YSc$_{2}$GeOs (P4/mmm, #123) was studied in ML-r2SCAN, where its ε$_{2}$^inter(5 eV) equals 9.3.
Within ML-r2SCAN with HSE06 band edges, F on the O site (F$_{O}$) in barium disilicate (BaSi$_{2}$O$_{5}$) (Cmce, #64) (defect formation energy minimized over growth conditions) (remark: further charges may be stable) is found to have a formation energy in the 0 charge state with the Fermi level at the valence band maximum of 2.46 eV.
Zn$_{3}$Fe$_{5}$Pd$_{10}$Rh$_{2}$ (P4/mmm, #123) was studied in ML-r2SCAN, where its product of resistivity and mean free path equals 13.1 ×10⁻¹⁶ Ω m².
Within ML-HSE06, BaGa$_{2}$(V$_{2}$O$_{7}$)$_{2}$ (P$\bar{1}$, #2) is found to have a refractive index (RI) of 1.86.